La3CuZn4 (space group Pmmn) was studied in ML-r2SCAN, where its interband ε2 (1.25 eV) equals 33.9.

trigonal BaLaSn3 (space group P-3m1, #164) was studied in ML-r2SCAN, where its interband ε2 (1.25 eV) equals 19.8.

Within ML-r2SCAN, monoclinic Ba3Ga2Si4 (space group C2/m, #12) is found to have an interband ε2 (1.25 eV) of 11.8.

rhombohedral Zr4PdC3 (space group R-3m, #166) was studied in ML-r2SCAN, where its interband ε2 (1.25 eV) equals 27.3.

Within ML-r2SCAN, orthorhombic Sr5YAl6 (space group Immm, #71) is found to have an interband ε2 (1.25 eV) of 18.1.

Within ML-r2SCAN, orthorhombic Ba2InO (space group Cmcm, #63) is found to have an interband ε2 (1.25 eV) of 12.3.

Within ML-r2SCAN, rhombohedral Sc4PdPt2 (space group R-3m, #166) is found to have an interband ε2 (1.25 eV) of 26.1.

La2CuAs2 (space group P63/mmc) was studied in ML-r2SCAN, where its interband ε2 (1.25 eV) equals 7.6.

Within ML-r2SCAN, monoclinic Ti30Mn2In3N15 (space group Pm, #6) is found to have an interband ε2 (1.25 eV) of 29.0.

Within ML-r2SCAN, orthorhombic SrSn2 (space group Cmmm, #65) is found to have an interband ε2 (1.25 eV) of 32.0.

tetragonal SrNiAlSi2 (space group I-4m2, #119) was studied in ML-r2SCAN, where its interband ε2 (1.25 eV) equals 15.4.

TbCu2GaGe (space group P-3m1) was studied in ML-r2SCAN, where its interband ε2 (1.25 eV) equals 18.6.

monoclinic La4IrPRu2 (space group P2/m, #10) was studied in ML-r2SCAN+rVV10, where its interband ε2 (1.25 eV) equals 24.7.

Sc6Ir3AsSe2 (space group C2/m) was studied in ML-r2SCAN, where its interband ε2 (1.25 eV) equals 12.7.

Within ML-r2SCAN, tetragonal Ba4LaIn5 (space group P4/mmm, #123) is found to have an interband ε2 (1.25 eV) of 24.3.

tetragonal KLaSi (space group I41md, #109) was studied in ML-r2SCAN, where its interband ε2 (1.25 eV) equals 14.4.

Nb8Y3N2 (space group C2/m) was studied in ML-r2SCAN, where its interband ε2 (1.25 eV) equals 35.1.

Within ML-r2SCAN, orthorhombic SrCoNi (space group Imma, #74) is found to have an interband ε2 (1.25 eV) of 31.1.

monoclinic LaPd2NiAl (space group C2/m, #12) was studied in ML-r2SCAN, where its interband ε2 (1.25 eV) equals 28.1.

rhombohedral Li3ZnF6 (space group R3, #146) was studied in ML-r2SCAN+rVV10, where its interband ε2 (1.25 eV) equals 1.27.

tetragonal MnCoAl2 (space group P4/mmm, #123) was studied in ML-r2SCAN, where its interband ε2 (1.25 eV) equals 19.9.

Within ML-r2SCAN, orthorhombic Zr3PdO (space group Cmcm, #63) is found to have an interband ε2 (1.25 eV) of 29.9.

cubic Ca2AgSn (space group Fm-3m, #225) was studied in ML-r2SCAN, where its interband ε2 (1.25 eV) equals 15.2.

Y2CoGe2As2Rh (space group Immm) was studied in ML-r2SCAN, where its interband ε2 (1.25 eV) equals 19.1.

Within ML-r2SCAN, rhombohedral PdNi2Cu (space group R-3m, #166) is found to have an interband ε2 (1.25 eV) of 30.7.

monoclinic Ca2RuGe (space group P21/m, #11) was studied in ML-r2SCAN, where its interband ε2 (1.25 eV) equals 18.7.

Within ML-r2SCAN, rhombohedral PdCo (space group R32, #155) is found to have an interband ε2 (1.25 eV) of 39.9.

tetragonal CaCu6Ga2 (space group P4/mmm, #123) was studied in ML-r2SCAN, where its interband ε2 (1.25 eV) equals 25.7.

tetragonal NbPdGa (space group I4mm, #107) was studied in ML-r2SCAN, where its interband ε2 (1.25 eV) equals 33.2.

Within ML-r2SCAN+rVV10, tetragonal Ca8InAg7Sb16 (space group P4/nmm, #129) is found to have an interband ε2 (1.25 eV) of 13.0.

Within ML-r2SCAN, hexagonal Sc3Co2Ni (space group P-62c, #190) is found to have an interband ε2 (1.25 eV) of 24.8.

hexagonal MgLaIn (space group P63/mmc, #194) was studied in ML-r2SCAN, where its interband ε2 (1.25 eV) equals 33.2.